Rough figures, taken from calculations and perturbed at random

With approximate HSE06, we obtain for a single Si atom replacing Hf in the first coordination shell of the Ta_Hf substitutional defect in HfO2 in Pca21 a binding energy, neutral complex from neutral partners of 0.46 eV.